Estimates for ideal, clean interfaces

Compound; Functional; Remark; Separation work [J/m2]
Sr2Sn (001) on top of LaVO4 (010); ML-estimated r2SCAN+rVV10; -; 0.9
PtSb (10-10) on top of ZrGeTe4 (010); ML-estimated r2SCAN+rVV10; this method failed a lab check: work of separation; 0.51